Source of all values: a machine-learned model estimating the named method's output, not calculations or measurements. Some random noise has been added.

For interstitial Ta next to the Ag interstitial in Si (Fd-3m), the binding energy (energy released when two neutral defects form a neutral pair) expected from estimated HSE06 is 0.7 eV.
With the estimated HSE06 functional, the interstitial binding energy (relative to the existing neutral cluster and a distant neutral interstitial, positive if bound) for the O_i defect held at a complex of one vacancy and two S on adjoining lattice sites in Ge (Fd-3m) works out to 1.6 eV.
Here the interfacial segregation energy for a single S atom replacing Ge where Hf2Si meets Ge(001) (remark: an idealized interface) is given by estimated r2SCAN as -3.34 eV.
Using estimated r2SCAN, we find that the segregation energy per atom (most stable interface position minus a position inside the semiconductor) for Rh2Sb on Si(110) with the Pd interstitial at the interface (remark: an idealized interface) is about -1.9 eV.
As for PtGe on Si(111) with the F interstitial at the interface (remark: an idealized interface), the segregation energy (dopant energy at the best interface site minus that inside the semiconductor) with estimated r2SCAN comes out at about -0.6 eV.
